Please note that all values here are machine-learned estimates of the indicated method's results, not actual calculations or measurements. Some random noise has been added.

Checked the estimated r2SCAN relaxed interfacial work of separation for an overlayer of Ru(0001) on Ga-ended Ti2GaC(0001) (211 MAX structure) with Cl impurities at 7.0e14 cm⁻² at the buried interface (remark: not checked against measurements) and got about 0.1 J/m2.
System: substitutional As as a nearest neighbour of one Cl atom in an interstitial position in germanium; functional: estimated HSE06; complex binding energy (sum of the two neutral formation energies minus that of the neutral pair): 0.6 eV.
For the relaxed work of adhesion for a film of Bi(0001) on C49-type TiSi2(010) with a sheet density of 1.1e15 C atoms per cm² at the interface (remark: not checked against measurements), the estimated r2SCAN value is 0.01 J/m2.
For HfZrO4 (Pc) containing Bi on the Zr sublattice and the Ge-on-Hf substitution as nearest neighbours (remark: all defects neutral), the defect-pair binding energy at the estimated HSE06 level of theory is about 0.57 eV.
